formula; theory; electron barrier [eV]
Cu(111)/ThO2(110) interface; ML-r2SCAN+rVV10 with HSE06 band edges; 3.3
Mo(110)/SrO(001) interface; ML-r2SCAN+rVV10 with HSE06 band edges; 1.5